Predictions of a model fitted to DFT (not simulated directly):

According to ML-r²SCAN, La4Ag [I4/m] has a net magnetic moment μ of 0.002 Bohr magnetons per atom.

At the ML-r²SCAN level, magnesium zirconate [No. 167] shows a net magnetic moment μ of 0.000 Bohr magnetons per atom.

According to ML-r²SCAN, intermetallic Th₇W₅ [No. 65] has a net magnetic moment μ of 0.000 Bohr magnetons per atom.

At the ML-r²SCAN level, intermetallic YTi₂Al₂₀ [No. 227] shows a net magnetic moment μ of 0.000 Bohr magnetons per atom.

At the ML-r²SCAN level, Mn2Sn [P63/mmc] shows a net magnetic moment μ of 0.001 Bohr magnetons per atom.

According to ML-r²SCAN, intermetallic Fe₄Rh₄Cu [No. 12] has a net magnetic moment μ of 1.868 Bohr magnetons per atom.

At the ML-r2SCAN+U level, ZrSnGeO₆ [No. 102] shows a net magnetic moment μ of 0.000 Bohr magnetons per atom.

At the ML-r²SCAN level, the zirconium molybdenum carbide Zr₃MoC₃ [No. 63] shows a net magnetic moment μ of 0.000 Bohr magnetons per atom.